Estimated by a model fitted to DFT

diamond-cubic Ge, fluorine on the germanium site paired with an oxygen atom at an interstitial site
functional: ML-estimated HSE06
pair binding energy for a Fermi level at the conduction band's bottom: 1.12 eV

anatase TiO2 (space group I41/amd), O at an interstitial site in the first coordination shell of an interstitial K atom
functional: ML-HSE06
binding energy associated with K_i(+1) + O_i(0) → K_i–O_i(+1): 0.18 eV

4H-SiC, substitutional Si on the C site adjacent to one Cr atom in an interstitial position
functional: estimated HSE06
binding energy of the pair in charge state 0: 0.6 eV

silicon, complex of the Ga-on-Si substitution and the Cd-on-Si substitution at nearest-neighbour separation
functional: surrogate HSE06
pair binding energy at total charge +1: 1.24 eV

hafnon (HfSiO4), nearest-neighbor pair of Cd replacing a Si atom and C substituting for Si
functional: ML-estimated HSE06
binding energy of the neutral pair: 1.2 eV

wurtzite AlN (space group P63mc), Be_i defect paired with the N vacancy at nearest-neighbour distance
functional: ML-HSE06
binding energy of the +1 complex: 2.04 eV

2H-WSe2, nearest-neighbor pair of a Ti atom occupying a W site and C substituting for Se
functional: estimated HSE06
binding energy associated with C_Se(0) + Ti_W(-1) → C_Se–Ti_W(-1): 0.19 eV

monoclinic HfO$_2$, interstitial Fe atom neighboring an interstitial vanadium atom
functional: estimated HSE06 hybrid DFT
E$_{bind}$ (Fe$_{\mathrm{i}}^{3+}$ + vanadium$_{\mathrm{i}}^{3+}$ -> (Fe$_{\mathrm{i}}$-vanadium$_{\mathrm{i}}$)$^{6+}$, isolated defects minus complex): -1.64 eV

bixbyite In2O3, C_i-O_i pair
functional: estimated HSE06
pair binding energy for a Fermi level at the host's own trapped hole's level: -0.72 eV

bixbyite Sc2O3, nearest-neighbor pair of selenium replacing an oxygen atom and magnesium in place of one scandium atom
functional: ML-predicted HSE06
binding energy for E_F pinned at mid-gap: 0.48 eV

monoclinic ZrO2, indium replacing a zirconium atom paired with a Mn_i interstitial
functional: surrogate HSE06
binding energy associated with In_Zr(-1) + Mn_i(-1) → In_Zr–Mn_i(-2): 0.07 eV

α-Al2O3, Hf_Al substitution next to substitutional Y on the Al sublattice
functional: estimated HSE06
fixed-charge binding energy (q = 0): 0.5 eV